Within ML-r²SCAN, an ErAu2 contact to gallium nitride (000-1) is found to have a specific interfacial energy of 1.18 J m-2.
a scandium diboride contact to β-Ga2O3(100) was studied in ML-r²SCAN, where its specific interfacial energy equals -2.39 J m-2.
Within ML-r²SCAN, TaGe2 on AlP(001) is found to have a specific interfacial energy of 1.37 J m-2.
Within ML-r²SCAN, an YPd3 contact to Ga2AsP(110) is found to have a specific interfacial energy of 0.28 J m-2.
a silver contact to Ga2AsSb(001) was studied in ML-r²SCAN, where its specific interfacial energy equals 0.68 J m-2.
an erbium dihydride contact to silicon(110) was studied in ML-r²SCAN, where its specific interfacial energy equals 0.66 J m-2.
Within ML-r²SCAN, a gadolinium monosilicide contact to germanium(111) is found to have a specific interfacial energy of -0.09 J m-2.
Within ML-r²SCAN, an Yb3Si5 contact to CdZnTe2(001) is found to have a specific interfacial energy of 0.08 J m-2.